At the ML-r2SCAN+rVV10 level, AuFe$_2$Ge (space group Fm-3m) shows a predicted band gap of 0.0 eV.

At the ML-r2SCAN meta-GGA level, Ni3Fe (space group P21/m) shows a plasma frequency of 6.3 eV.

At the ML-r2SCAN meta-GGA level, Pd$_4$PtTi (space group F-43m) shows a predicted band gap of 0.0 eV.

At the ML-r2SCAN+rVV10 level, P6/mmm YB2(10-11) on R-3m BaCN2(01-12) (remark: this method failed a lab check) shows a work of separation of 1.0 J/m².

At the ML-r2SCAN+rVV10 level, Co6Pd2S4O3 (space group P4/nmm) (remark: without LO-TO splitting) shows a top optical phonon of 636 cm⁻¹.

At the ML-r2SCAN+rVV10 level, Cl$_4$KY (space group P2/c) shows a mean electron mass of 3 electron masses.

According to ML-r2SCAN meta-GGA, La$_3$Se$_2$Zr$_6$ (space group C2/m) has a resistivity at 300 K of 157 μΩ cm.

According to ML-r2SCAN+rVV10, the As (0001)/SnSe$_2$ monolayer junction has a unrelaxed work of separation of 0.3 J/m².

At the ML-r2SCAN+rVV10 level, LaPt$_2$ (100) [Fd-3m] on CaZrO$_3$ (010) [Pnma] (remark: this method failed a lab check) shows a work of separation of 2.1 J/m².

At the ML-HSE06 hybrid DFT level, BiCu3F21KRb8 (space group P2_1/m) shows a predicted band gap of 2.9 eV.

At the ML-r2SCAN meta-GGA level, a BeMg$_3$S$_4$(110) slab (space group Pmn2$_1$) (from the bulk band edges) shows an ionization potential of 6.7 eV.

According to ML-r2SCAN meta-GGA, a neutral Se vacancy in Cu2Se3 (space group Pnnm) (Se-rich) has a defect formation energy of 0.8 eV.